Formula	Symmetry	Method	Estimated band gap [eV]
orthorhombic C2H6MnTe6S	Fddd, #70	ML-DFT-HSE06	0.89